Machine-learning estimates, not calculations

According to estimated HSE06, a nearest-neighbor pair of tantalum substituting for gallium and sulfur substituting for oxygen in beta-Ga2O3 (remark: shallow levels aren't counted) has a transition level above valence band (+1/0) of 3.67 eV.
At the ML-estimated HSE06 level, the nearest-neighbour pair of Te at a site normally held by N and O at an interstitial site in wurtzite AlN (P63mc) (remark: shallow levels aren't counted) shows a +2/+1 level, VBM-referenced of 0.94 eV.
At the surrogate HSE06 level, interstitial Cl next to interstitial vanadium (V, which isn't a vacancy) in diamond cubic Si (Fd-3m) (remark: shallow levels aren't counted) shows a (2+/+) CTL above the VBM of 0.43 eV.
According to surrogate HSE06, interstitial copper paired with a copper atom at an interstitial site in α-quartz SiO2 (P3221) (remark: shallow levels aren't counted) has a ε(0/-2) above the valence band maximum of 7.12 eV.